# Machine-learning estimates

formula & functional & remark & DC dielectric constant \\
\hline
InGeTeSe glass (atomic ratio In:Ge:Te:Se = 18:26:29:27) & ML-r2SCAN meta-GGA & a learned potential made the glass & 22.9 \\
amorphous Al45Ti26La19Hf10 oxide & ML-r2SCAN meta-GGA & a learned potential made the glass & 17.0 \\
Al$_{16.6}$Zr$_{7.9}$Hf$_{6.5}$Ti$_{5.1}$O$_{63.9}$ glass & ML-r2SCAN meta-GGA & a learned potential made the glass & 16.1 \\
Si$_{17.2}$Y$_{12.1}$La$_{7.3}$O$_{63.4}$ glass & ML-r2SCAN meta-GGA & a learned potential made the glass & 12.6 \\
In$_{24.5}$Ta$_{5.9}$Ga$_{4.1}$Sn$_{2.6}$O$_{62.9}$ glass & ML-r2SCAN meta-GGA & a learned potential made the glass & 16.7 \\
Zn–O–N glass (57 at.% Zn, 15.1 at.% O and 28 at.% N) & ML-r2SCAN meta-GGA & a learned potential made the glass & 14.7 \\
melt-quenched amorphous 67ZnO-24.9SnO$_{2}$-8.1Al$_{2}$O$_{3}$ (mol%) & ML-r2SCAN meta-GGA & a learned potential made the glass & 13.0 \\
Si–La–Sr–O–N glass (22.7 at.% Si, 12 at.% La, 3.9 at.% Sr, 49.8 at.% O and 11.7 at.% N) & ML-r2SCAN meta-GGA & a learned potential made the glass & 12.6 \\
amorphous Si52B34Al9Zr5 oxide & ML-r2SCAN meta-GGA & a learned potential made the glass & 4.25 \\
amorphous P94Ba6 oxide & ML-r2SCAN meta-GGA & a learned potential made the glass & 5.65 \\
amorphous As53Ge7Te32S8 & ML-r2SCAN meta-GGA & a learned potential made the glass & 19.1 \\
Hf–Al–La–O–N glass (28.5 at.% Hf, 5.2 at.% Al, 3.7 at.% La, 46.9 at.% O and 15.6 at.% N) & ML-r2SCAN meta-GGA & a learned potential made the glass & 21.0 \\